# ML estimates for known or invented materials

ML-DFT (r2SCAN) gives Ca2Rh2Ga3 (C2/m) an imaginary dielectric function ε2(633 nm) of 12.4.
ML-DFT (r2SCAN) gives La2Fe3SiMoAs4Pd (P-1) an imaginary dielectric function ε2(633 nm) of 17.9.
ML-DFT (r2SCAN) predicts that TiMg3Pd2 (P6/mmm) has an imaginary dielectric function ε2(633 nm) of 16.8.
ML-DFT (r2SCAN) gives HfMn2CrPd12 (R-3m) an imaginary dielectric function ε2(633 nm) of 22.8.
ML-DFT (r2SCAN) predicts that La3ScGa2Ni8Ge6 (R-3m) has an imaginary dielectric function ε2(633 nm) of 14.4.
ML-DFT (r2SCAN) predicts that Ca5Au3 (I4/mcm) has an imaginary dielectric function ε2(633 nm) of 10.5.
ML-DFT (r2SCAN) gives Ta16Nb3Co20Cu (P4/mmm) an imaginary dielectric function ε2(633 nm) of 21.7.
ML-DFT (r2SCAN) gives Sr2Mg3Si4Al (P-4m2) an imaginary dielectric function ε2(633 nm) of 13.1.
ML-DFT (r2SCAN) predicts that La5AgGa4 (P4/mmm) has an imaginary dielectric function ε2(633 nm) of 22.8.
ML-DFT (r2SCAN) predicts that HfSc3P2 (Amm2) has an imaginary dielectric function ε2(633 nm) of 16.2.
ML-DFT (r2SCAN) predicts that Y4Ga3 (I-43m) has an imaginary dielectric function ε2(633 nm) of 17.2.
ML-DFT (r2SCAN) gives TiMnCr2CuP (Cmm2) an imaginary dielectric function ε2(633 nm) of 26.2.
ML-DFT (r2SCAN) gives Hf4Ti3Al4Cu (P3m1) an imaginary dielectric function ε2(633 nm) of 21.7.
ML-DFT (r2SCAN) gives Ta2In3 (Fdd2) an imaginary dielectric function ε2(633 nm) of 20.3.
ML-DFT (r2SCAN) gives V4N (I41/amd) an imaginary dielectric function ε2(633 nm) of 29.9.
ML-DFT (r2SCAN) gives BaSr5Ca3Al6Zn (Pm-3m) an imaginary dielectric function ε2(633 nm) of 14.1.
ML-DFT (r2SCAN) predicts that SrYAu2 (P4/mmm) has an imaginary dielectric function ε2(633 nm) of 5.7.
ML-DFT (r2SCAN) gives La2Pd2Zn (Immm) an imaginary dielectric function ε2(633 nm) of 14.7.
ML-DFT (r2SCAN) gives Ni5GaSe8 (P4/nmm) an imaginary dielectric function ε2(633 nm) of 15.8.
ML-DFT (r2SCAN) predicts that SrCuZn3 (Imma) has an imaginary dielectric function ε2(633 nm) of 16.4.
ML-DFT (r2SCAN) gives Pd6InAs8 (R-3) an imaginary dielectric function ε2(633 nm) of 24.8.
ML-DFT (r2SCAN) predicts that Ni5Al4Pb2 (Pmmm) has an imaginary dielectric function ε2(633 nm) of 15.5.
ML-DFT (r2SCAN) predicts that Mo5GaSi2 (I4/mcm) has an imaginary dielectric function ε2(633 nm) of 20.5.
ML-DFT (r2SCAN) predicts that SrFePdSi2 (I-4m2) has an imaginary dielectric function ε2(633 nm) of 14.8.